Formula	Space group	Theory	Sunlight absorbed by an opaque piece [%]
Mo₃Te₃Ge₂	Pmmm, #47	ML-r2SCAN	54
TiVGa₂₆W₆	R3, #146	ML-r2SCAN	46